Surrogate-model predictions

Within estimated DFT-HSE06, migration of the C_{As}–V_{As} pair in aluminium arsenide [#216] (zinc-blende, doubly negative) is found to have a migration barrier of 2.62 eV.
Within ML-estimated DFT-r2SCAN, migration of the Sc_{Ir}–V_{Ir} pair in iridium [#225] (fcc) is found to have a migration barrier of 2.56 eV.
Within estimated DFT-HSE06, migration of the Br_{O}–V_{O} pair in zinc monoxide [#186] (wurtzite, singly positive) is found to have a migration barrier of 2.78 eV.
Interstitial O (O_{i}) diffusion in gallium mononitride [#186] (wurtzite, doubly negative) was studied in ML-predicted DFT-r2SCAN, where its migration barrier equals 1.62 eV.
Within estimated DFT-r2SCAN, interstitial Pd (Pd_{i}) diffusion in indium monophosphide [#216] (zinc-blende, doubly positive) is found to have a migration barrier of 0.83 eV.
Migration of the P_{O}–V_{O} pair in yttrium sesquioxide [#206] (bixbyite, singly positive) was studied in ML-DFT-r2SCAN, where its migration barrier equals 2.01 eV.
Au migration by the vacancy mechanism in C [Fd-3m] (diamond-cubic, on C's site, paired with a vacancy of C, charge +1) was studied in estimated DFT-HSE06, where its migration barrier equals 8.57 eV.
Within ML-DFT-r2SCAN, interstitial S (S_{i}) diffusion in carborundum [#186] (4H, doubly negative) is found to have a migration barrier of 1.57 eV.
Within surrogate DFT-r2SCAN, interstitial Ru (Ru_{i}) diffusion in titanium(IV) oxide [#141] (anatase, triply positive) is found to have a migration barrier of 1.4 eV.
Sn migration by the vacancy mechanism in ZnTe [F-43m] (zinc-blende, on Zn's site, paired with a vacancy of Zn, charge 0) was studied in ML-DFT-HSE06, where its migration barrier equals 1.53 eV.
Within ML-DFT-r2SCAN, interstitial Sc (Sc_{i}) diffusion in zirconium(IV) silicate [#141] (zircon-type, triply positive) is found to have a migration barrier of 0.61 eV.
Interstitial Nb (Nb_{i}) diffusion in zirconium(IV) oxide [#14] (monoclinic, singly positive) was studied in ML-DFT-r2SCAN, where its migration barrier equals 2.72 eV.